Machine-learning estimates, not calculations

crystal; space group; system; method; migration barrier [eV]
rutile germanium dioxide; No. 136; C hopping between interstitial positions, q=0; ML-predicted DFT (r2SCAN); 1.85
MgO; Fm-3m; Fe migration by the interstitial mechanism, rock-salt, charge +3; estimated hybrid DFT (HSE06); 0.88